compound & space group & functional & total (electronic + ionic) dielectric constant \\
\hline
triclinic Cu$_2$MgNb$_3$O$_8$ & P1 & ML-r2SCAN+U and HSE06 & 18.8 \\
orthorhombic Sr$_3$Zr$_{14}$Cu$_8$O$_{41}$ & Cmmm & ML-PBEsol+U & 36.3 \\
tetragonal YAgOTe & P4/nmm & ML-r2SCAN meta-GGA & 20.6 \\
tetragonal AgAl$_5$Se$_8$ & P$\bar{4}$2m & ML-r2SCAN and r2SCAN+rVV10 & 8.0 \\
hexagonal CsSnAs & P6$_3$mc & ML-r2SCAN and r2SCAN+rVV10 & 12.2 \\
Ac2YVO7 & Imma & ML-r2SCAN meta-GGA & 59.9 \\
cubic Cs$_2$MnSnO$_4$ & P$\bar{4}$3n & ML-r2SCAN meta-GGA & 8.8 \\
cubic ordered In$_{0.5}$Al$_{0.5}$F$_3$ & Fm$\bar{3}$m & ML-r2SCAN and PBEsol+U & 5.08 \\